These calculated values have been blurred a little, so none is exact.

Note that the approximate r2SCAN migration barrier (in all three dimensions) for Be migration by the interstitial mechanism in C (Fd-3m, diamond-cubic, charge +2) is 1.88 eV.
According to approximate HSE06, the binding energy (positive if they attract) (between neutral defects) for the vacancy–fluorine complex (V_Sn–F_O) in α-tin monoxide equals about 1.56 eV.
The entry for a germanium-vacancy complex (V_Si–Ge_Si) in c-silicon records the approximate r2SCAN binding energy (positive if they attract) (Ge_Si(0) + v_Si(+1) → Ge_Si–v_Si(+1)) as about 0.30 eV.
We report the approximate HSE06 segregation energy (from the interior of GaAs) for Be in place of Al or Ga at the interface of Al0.5Ga0.5As on GaAs(001) (1.56×10¹⁴ per cm²) as 0.02 eV.
At the approximate HSE06 level, the partition energy (inside Si0.5Ge0.5 less inside Ge) for B_Ge or B_Si at the Si0.5Ge0.5/Ge(001) heterointerface (1.55×10¹⁴ per cm²) (remark: the alloy is an ordered stand-in) is 0.1 eV.
The approximate r2SCAN (VASP, relaxed) number for the shift of the electron barrier of S substituting for Si in atomic layer 1 of the interface between amorphous Ti0.50Si0.50 and Si (site 2, coordinated by 2 Ti and 3 Si, sample 6) is about -0.05 eV.
The approximate r2SCAN+rVV10 with HSE06 band edges number for the conduction offset (film less substrate) of the tetragonal Ba3In2O6 (001)/hexagonal manganese telluride (10-10) interface is 0.66 eV.
Approximate r2SCAN+rVV10 with HSE06 band edges predicts the hole barrier from the lower sheet into the upper for Mo0.5W0.5S2 on ZrS2 (remark: this method failed a lab check: barrier for holes) to be about -0.6 eV.
If approximate HSE06 is used for the silicon–nitrogen complex (Si_Ge–N_O) in quartz-type germanium dioxide, the resulting binding energy (positive if they attract) (between neutral defects) is -0.4 eV.
For a system consisting of a Σ5(310) W GB with O_i at site 1, the approximate r2SCAN (Ansatz, on a learned potential's structure, mesh ang: 24) segregation energy per defect is about -3.72 eV.
At the approximate HSE06 level, the segregation energy (from the interior of Al0.25Ga0.75N) for Al- or Ga-site Sn at the Al0.25Ga0.75N-on-GaN(0001) interface (2.85×10¹⁴ per cm²) is -0.12 eV.
